Estimates for ideal, clean interfaces

At the ML-estimated r2SCAN+rVV10 level, Hf3Ge2(110) (P4/mbm) covered by SrTl(111) (Pm-3m) shows an ideal work of separation (W_sep) of 2.3 J m⁻². At the ML-estimated r2SCAN+rVV10 level, TiO2(110) (P4_2/mnm) covered by Ba2ZnAs2(110) (Ibam) shows an ideal work of separation (W_sep) of 0.7 J m⁻².